crystal & space group & case & theory & result \\
\hline
NiWO$_{4}$ & P2/c & temperature: 300 & ML-DFT-r2SCAN & mean lattice thermal conductivity with one isotope of each element at 300 K by the Boltzmann equation in r2SCAN 9 W/(m K) \\
Zn$_{3}$AsI$_{3}$ & Pm & temperature: 300 & ML-r2SCAN+D4 & mean lattice thermal conductivity with one isotope of each element at 300 K by the Boltzmann equation in r2SCAN 1.4 W/(m K) \\
Cu$_{3}$HfO$_{4}$ & C2/m & absolute temperature 300 K & ML-DFT-r2SCAN & isotopically pure lattice thermal conductivity 7 W/(m K) \\
CdAlSbS & R3m & - & ML-r2SCAN+rVV10 & mean lattice thermal conductivity with one isotope of each element at 300 K by the Boltzmann equation in r2SCAN 10 W/(m K) \\
Ga$_{4}$SnSb$_{2}$Se & I-4 & absolute temperature 300 K & ML-DFT-r2SCAN & isotopically pure lattice thermal conductivity 9 W/(m K) \\
Ca$_{2}$CrVO$_{6}$ & P2$_{1}$/c & absolute temperature 300 K & ML-r2SCAN+U & isotopically pure lattice thermal conductivity 7 W/(m K) \\
LaSb$_{3}$Te$_{6}$ & P2$_{1}$/m & absolute temperature 300 K & ML-DFT-r2SCAN & isotopically pure lattice thermal conductivity 0.8 W/(m K) \\
LiSn$_{2}$As$_{3}$ & P-1 & temperature: 300 & ML-r2SCAN+rVV10 & mean lattice thermal conductivity with one isotope of each element at 300 K by the Boltzmann equation in r2SCAN 5 W/(m K) \\